Output of a DFT surrogate (not calculations).

(La,Ce)O_x-inserted amorphous SiO₂/HfO₂ at a cation dose of 3.6×10¹⁴ cm⁻² (50% La, 50% Ce); ML-r2SCAN meta-GGA (remark: a learned potential made the glass; this method failed a lab check; the HfO2 is largely crystalline); change in threshold voltage -0.543 V
P21/c XeF4(100) on R-3c Al2O3(01-12); ML-r2SCAN+rVV10 with HSE06 band edges; valence-band edge of XeF₄ above that of Al₂O₃ -0.35 eV
MoN contact on 4H-SiC(000-1); ML-r2SCAN with HSE06 band edges (remark: this method failed a lab check); n-type barrier height 1.56 eV
BaSi₆ contact on Cd₂SeTe(001); ML-r2SCAN with HSE06 band edges (remark: this method failed a lab check); n-type barrier height -0.36 eV
crystalline Ta₃Al/a-SiO₂ interface; ML-r2SCAN meta-GGA (remark: a learned potential made the glass); unrelaxed work of adhesion 2.38 J/m^2
bcc Mo(110)/orthorhombic Sr₂Ge(001) interface; ML-r2SCAN+rVV10 with HSE06 band edges (remark: this method failed a lab check); n-type barrier height 0.35 eV
LiRaAs (10-10) surface (space group P6₃/mmc), from the bulk band edges; ML-HSE06 hybrid DFT; ionisation energy 3.06 eV
Pmc21 AlGaN2(010) [wurtzite (10-10)] on P63/mmc MoS2(0001); ML-r2SCAN+rVV10 (remark: this method failed a lab check); work of separation 0.45 J/m^2
crystalline Ti₃ScN₄/a-Al₂O₃ interface, interfacial oxygen 2 nm⁻²; ML-r2SCAN meta-GGA (remark: a learned potential made the glass); unrelaxed work of adhesion 2.79 J/m^2
In (space group I4/mmm), dilute Zr solute; ML-r2SCAN meta-GGA; ΔH_sol (elemental solute reference) -0.50 eV
MgPb2 (space group P-3m1); ML-r2SCAN meta-GGA; electron-phonon resistivity at 300 K 26.8 μΩ-cm
cubic RbCaF₃(110)/orthorhombic Sr₃GeO(010) heterojunction; ML-r2SCAN+rVV10 with HSE06 band edges; valence-band edge of RbCaF₃ above that of Sr₃GeO -7.18 eV